Throughout this document, values are a machine-learned model's estimates of what the named functional would produce, not calculations or measurements. Some random noise has been added.

Method: ML-estimated r²SCAN; property: segregation energy; structure: a substitutional Ga atom placed at the Rh-on-Ge(110) interface (remark: an idealized interface); value: -0.6 eV.
Turning to NiAl(110) deposited over 4.0 atoms/nm² of Cr on YOF(0001) (remark: this method failed a lab check: a work of adhesion's change between two substrates), the ML-estimated r2SCAN+rVV10 work of separation (relaxed, with the impurity staying on whichever surface gives the lower energy) amounts to about 0.6 J/m².
For the B_Si substitutional defect where La₀.₈Si₀.₂O₁.₆ meets Si(001) (remark: an idealized interface; a learned potential made the glass), we find the ML-estimated r²SCAN dopant segregation energy (positive if the dopant prefers the semiconductor interior to every interface site) to be -0.5 eV.
Applied to a pair made of Mn in an interstitial position and P on the O site in alpha-aluminum oxide, ML-estimated HSE06 gives the pair binding energy (neutral defects, isolated defects minus complex) as 5.2 eV.
If ML-estimated r2SCAN+rVV10 is used for Au(111) on CeO₂(110) with 4.8e14 Cr atoms per square centimetre trapped beneath the film (remark: this method failed a lab check: a work of adhesion's change between two substrates), the resulting relaxed work of adhesion is about 2.4 J/m².
[ML-estimated r²SCAN] The work of separation after relaxation for a film of Sn(100) on TiSi(001) with 12.7 S atoms per square nanometre at the interface (remark: not checked against measurements) is 0.3 J/m².
For vanadium at an interstitial site at the Si(001) face beneath a layer of CoAl (CsCl type) (remark: an idealized interface), we find the ML-estimated r²SCAN dopant segregation energy to be -1.7 eV.
Question: For a cluster of three Bi and one Se substituted next to a vacancy in Ge, what is the total binding energy (fully separated minus clustered, neutral charge states throughout) in ML-estimated HSE06? Answer: 6.6 eV.
The table lists the ML-estimated HSE06 complex binding energy (neutral pair from neutral constituents, isolated defects minus complex) for the W–Se complex (W_i–Se_Ge) in diamond-cubic germanium (#227) as 1.02 eV.
With exchange and correlation described by ML-estimated r²SCAN, the relaxed work of separation (impurity left on the energetically preferred surface) for CaF₂(111) coated with Sn(100), with P at 1.33 monolayer coverage at the boundary (remark: not checked against measurements) is about 0.1 J/m².
For Bi on the Si sublattice where V₃Ge meets Si(001) (remark: an idealized interface), the ML-estimated r²SCAN solute segregation energy (energy with the dopant at its preferred interface site less that with it in the semiconductor) is -1.42 eV.
As for a monovacancy with four Te substituted in its first shell in α-Ge with one Zr atom in an interstitial position attached (remark: all defects neutral), the binding energy of the added interstitial with ML-estimated HSE06 comes out at 1.7 eV.
ML-estimated r²SCAN predicts the dopant segregation energy (best interface site relative to the semiconductor interior, negative if the interface is preferred) for S substituting for Si where Ni₂Si meets SiGe(110) (remark: an idealized interface) to be -2.0 eV.
With the ML-estimated HSE06 functional, the binding energy of the complex (positive = bound) for neutral defects for Nb on Si's site next to Ni on Si's site in diamond cubic Si (Fd-3m) works out to 2.1 eV.
The ML-estimated HSE06 value of the pairing energy (positive if bound) for neutral defects for the As-Ta pair (As_S–Ta_i) in 2H-WS2 (P63/mmc) is about 1.7 eV.
Evaluating the interfacial work of separation (both surfaces relaxed, impurity retained by the one that binds it more strongly) for the Cu(111)/NiSi(011) stack with C at a dose of 9.8e14 cm^-2 between the layers (remark: not checked against measurements) with ML-estimated r²SCAN gives 1.7 J/m².
For a system consisting of a complex of a vanadium-on-boron substitution and an iron-on-boron substitution in zincblende boron arsenide, the ML-estimated HSE06 association energy (> 0 is attractive) for neutral pair from neutral constituents is 1.8 eV.
